# Approximate values from a learned model

Be2 Br6 Rb1 Tl1 (C2/c, monoclinic) by ML-r2SCAN+rVV10 => cohesive energy with spin-orbit coupling 3.07 eV/atom
ordered YIn<sub>0.5</sub>Ga<sub>1.5</sub> (Fmmm, orthorhombic) by ML-r²SCAN => cohesive energy with spin-orbit coupling 3.82 eV/atom
CaMn4Ga6 (I-42m) by ML-r²SCAN => cohesive energy with spin-orbit coupling 3.14 eV/atom
Ti2ThZrP4 (P2/m) by ML-r²SCAN => cohesive energy with spin-orbit coupling 5.68 eV/atom
TlGeIBr2 (Cm) by ML-r2SCAN+rVV10 => cohesive energy with spin-orbit coupling 2.50 eV/atom
Mg1 Sb1 Zn6 (P4/mmm, tetragonal) by ML-r²SCAN => cohesive energy with spin-orbit coupling 1.68 eV/atom
Rh1 Sr3 Zn1 (Pmmn, orthorhombic) by ML-r²SCAN => cohesive energy with spin-orbit coupling 2.64 eV/atom
Ga1 La4 Mg1 (Pm, monoclinic) by ML-r²SCAN => cohesive energy with spin-orbit coupling 3.56 eV/atom
Al1 Cu1 Sn2 (P4/nmm, tetragonal) by ML-r²SCAN => cohesive energy with spin-orbit coupling 3.29 eV/atom
B1 Ga1 Se5 Tl2 (P4/mbm, tetragonal) by ML-r2SCAN+rVV10 => cohesive energy with spin-orbit coupling 3.25 eV/atom
In1 Ta2 Zr1 (I4/mmm, tetragonal) by ML-r²SCAN => cohesive energy with spin-orbit coupling 5.86 eV/atom
C3 Hf4 In6 N3 Zr8 (Imm2, orthorhombic) by ML-r²SCAN => cohesive energy with spin-orbit coupling 5.95 eV/atom
Al3 Au2 Ca1 Co1 Ga1 (R3m, rhombohedral) by ML-r²SCAN => cohesive energy with spin-orbit coupling 3.89 eV/atom
BaLuLiTe2Se (Cmcm) by ML-r2SCAN+rVV10 => cohesive energy with spin-orbit coupling 4.37 eV/atom
C2 Sb1 Te1 Zr4 (P-6m2, hexagonal) by ML-r²SCAN => cohesive energy with spin-orbit coupling 6.23 eV/atom
Al3 Co1 (C2/m, monoclinic) by ML-r²SCAN => cohesive energy with spin-orbit coupling 4.24 eV/atom